Machine-learning estimates for known or invented materials (not calculations):

Crystal	Symmetry	Functional	Result
P31c Ge3N4 (10-10)/Pnma Ca3AsN (100) interface	-	ML-r2SCAN+rVV10 with HSE06 band edges	valence band offset (Ge3N4 relative to Ca3AsN) -1.83 eV
LiPd2F5	C2/m	ML-r2SCAN	m_h* 3.07 m₀